Estimated by a model fitted to DFT

ML-r²SCAN+rVV10 predicts that a film of Na(110) on MoN(10−10) (δ-MoN type) (remark: this method has passed no lab check, and failed one on pairs that react) has an ideal work of separation of 1.4 J m⁻².

ML-r²SCAN+rVV10 gives the rhombohedral Al2O3(0001)/Sr3V2O8(0001) interface an ideal work of separation of 1.9 J m⁻².

ML-r²SCAN+rVV10 predicts that the PtIn2(111)/ZrNi3(0001) interface has an ideal work of separation of 2.5 J m⁻².

ML-r²SCAN+rVV10 predicts that the CdBr2(0001)/AgInS2(101) interface has an ideal work of separation of 0.2 J m⁻².

ML-r²SCAN+rVV10 predicts that Pnma ZrGe(001) on P-6m2 WC(10-10) has an ideal work of separation of 2.8 J m⁻².

ML-r²SCAN+rVV10 predicts that the NbB2(11-20)/Ti4O5(100) interface has an ideal work of separation of 3.3 J m⁻².

ML-r²SCAN+rVV10 gives the CuCl(110)/NaCl(110) interface an ideal work of separation of 0.6 J m⁻².

ML-r²SCAN+rVV10 predicts that the LuS(100)/Ru5Si3(010) interface has an ideal work of separation of 2.5 J m⁻².